# Properties predicted by machine learning (not simulated directly)

triclinic F6GeZn (P-1)
functional: ML-HSE06 hybrid DFT
electronic polarisability: 6.1 Å³ per formula unit

K4Mg3ZnAs4 (P-42m), at 300 K
functional: ML-r2SCAN meta-GGA
isochoric heat capacity: 1.5 MJ/(m³ K)

alpha-CoNaO4P(001) slab
functional: ML-r²SCAN+U
predicted gap at face: 3.2 eV

TiZnGa (P63/mmc)
functional: ML-r2SCAN meta-GGA
interband ε2 (0.5 eV): 32

BaLu2S4 (Cmcm)
functional: ML-r²SCAN with spin–orbit coupling
conduction spin splitting: 0 meV

monoclinic CuO5Sn2 (C2/c), calculated at 300 K
functional: ML-r2SCAN meta-GGA
median speed (heat carriers): 3.0 km/s

monoclinic ordered HfMg2Al0.125Ga0.875O6 (P21/c)
functional: ML-r2SCAN meta-GGA
longitudinal sound speed: 6.9 km/s

CaLaNb2N2 (P-4m2)
functional: ML-r2SCAN meta-GGA
width of hyperbolic range: 0.00 eV

cubic Ba2MnO6Ti (Fm-3m), calculated at 300 K
functional: ML-r²SCAN+U
four phonon percent of heat carrying phonons scattering: 4.6

Zr5ZnIn10CuMo10 (P-421m)
functional: ML-r2SCAN meta-GGA
unscreened plasma energy of free electrons: 2.3 eV

tetragonal Ca4MnSe5 (I-4)
functional: ML-r²SCAN+rVV10
vibrational free energy (1000 K): -441 meV/atom

Ag5CuCd3 (I4mm)
functional: ML-r2SCAN meta-GGA
volume: 18 Å³ per atom